Properties predicted by machine learning for possibly hypothetical materials:

Formula	Functional	Remark	Conduction-edge offset (barrier for electrons) [eV]
a-Ti0.8Al0.2O1.63N0.18/4H-SiC gate stack	ML-r2SCAN with hybrid band edges	a learned potential made the glass; this method failed a lab check	-0.51